# ML estimates for possibly hypothetical materials

Y2CoIr2 (Immm) | ML-DFT (r2SCAN) | shear-wave speed cs 1.95 km s⁻¹
CaTcH9 (Cmcm, no. 63) | ML-DFT (r2SCAN) | shear-wave speed cs 3.08 km s⁻¹
Mg2Mn5Ge3O14 (Pm, no. 6) | ML-r2SCAN+U | shear-wave speed cs 3.46 km s⁻¹
PdPtBi4 (P21/c, no. 14) | ML-DFT (r2SCAN) | shear-wave speed cs 1.64 km s⁻¹
ZnSiBr6 (I41/amd, no. 141) | ML-DFT (r2SCAN) | shear-wave speed cs 1.30 km s⁻¹
Cs2CuHgCl6 (I4/mmm) | ML-r2SCAN+U+rVV10 | shear-wave speed cs 1.65 km s⁻¹
LaScTeO6 (P312, no. 149) | ML-DFT (r2SCAN) | shear-wave speed cs 3.26 km s⁻¹
K4Sn3GeO6 (R3, no. 146) | ML-r2SCAN+rVV10 | shear-wave speed cs 2.19 km s⁻¹
LaPd3 (I4/mmm) | ML-r2SCAN+rVV10 | shear-wave speed cs 2.03 km s⁻¹
PtTi2O6 (Pbcn, no. 60) | ML-DFT (r2SCAN) | shear-wave speed cs 3.65 km s⁻¹
YRu2Si2 (I4/mmm, no. 139) | ML-DFT (r2SCAN) | shear-wave speed cs 3.54 km s⁻¹
Zr2CuAu (P4mm, no. 99) | ML-DFT (r2SCAN) | shear-wave speed cs 2.35 km s⁻¹